Approximate values: calculated results with some random noise added.

According to approximate PBE0, the transition level above valence band (0/-1) for W on Hf's site next to Y on Zr's site in HfZrO4 (Pc, an ordered alloy) equals about 4.4 eV.
When B incorporated on Ge or Si sites at the boundary between the Si0.75Ge0.25 layer and the underlying Si(001) (areal density 1.69 × 10¹⁴ cm⁻²) (remark: the alloy is an ordered stand-in) is treated with approximate r²SCAN, the partition energy (inside Si0.75Ge0.25 less inside Si) is -0.07 eV.
The approximate HSE06 with spin–orbit coupling value of the hole barrier from the first layer into the second for In0.5Ga0.5As0.6875Sb0.3125/InxAl1−xAs (x = 0.8125) grown on InP(001) is about 0.32 eV.
When the La–Ta complex (LaZr–TaZr) in monoclinic ZrO2 is treated with approximate HSE06, the binding energy (positive if they attract) (Fermi level at mid-gap) is about 0.05 eV.
We consider the C–Zr complex (CO–ZrAl) in alpha-Al2O3 (R-3c), for which the approximate r²SCAN transition level above valence band (+1/0) is 2.3 eV.
The approximate r2SCAN+rVV10 value of the unrelaxed work of separation for monolayer MoS2 on Mo(111) is 2.35 J/m².
Approximate r2SCAN (VASP, relaxed) segregation energy from the bulk for the Sb dopant occupying the Ge position at site 7, next to 4 Ti and 2 Ge, within amorphous Ti0.33(Si,Ge)0.67 in contact with Si0.5Ge0.5 (sample 1): about -1.42 eV.
Here the partition energy (inside Si0.5Ge0.5 less inside Ge) for the Si0.5Ge0.5/Ge(001) heterojunction with an interfacial Ge or Si atom replaced by S (areal density 1.55 × 10¹⁴ cm⁻²) (remark: the alloy is an ordered stand-in) is given by approximate HSE06 as about -0.29 eV.
Going by approximate HSE06, the transition level below conduction band (+1/-2) for the C–Hf complex (CO–HfZr) in monoclinic ZrO2 should be 2.1 eV.
The predicted binding energy (positive if they attract) (B_Si(-1) + Hf_Si(-1) → B_Si–Hf_Si(-2)) for B on Si's site next to Hf on Si's site in β-Si3N4 (P63/m) (remark: some electrons of B_Si–Hf_Si(-2) may be the host's own), using approximate HSE06, is 0.4 eV.
For the N–Sr complex (NO–SrHf) in m-HfO2, the lowest energy found relative to the nearest pair (charge -3, 4.36 Å apart) at the approximate r²SCAN level of theory is -0.51 eV.
Our approximate HSE06 estimate of the transition level above valence band (+1/0) for the Li–Si complex (LiAl–SiAl) in wurtzite AlN (P6_3mc) is 0.5 eV.
Modelling the In-for-Si substitution at plane 2, site 1 (4-fold coordinated by Si) in a-Ti0.33Si0.67-on-Si contact sample 2 with approximate HSE06 with spin–orbit coupling, one finds that the segregation energy from the bulk is -0.6 eV.
With the approximate r2SCAN+rVV10 with HSE06 band edges functional, the electron barrier for Pnma HfSi(110) on F-43m HoNiSb(110) (remark: this method failed a lab check: a barrier's change between two metals on one substrate; 4f levels left out) works out to about 0.27 eV.
With exchange and correlation described by approximate r2SCAN+rVV10 with HSE06 band edges, the hole barrier from the lower sheet into the upper for the 2D heterostructure PbO/LaOCl (remark: this method failed a lab check: barrier for holes) is about -2.35 eV.
In the case of vacancy-mediated Ti diffusion on the Co sublattice in fluorite-type CoSi2 (Fm-3m), the migration barrier (in all three dimensions) from approximate r²SCAN is about 3.14 eV.
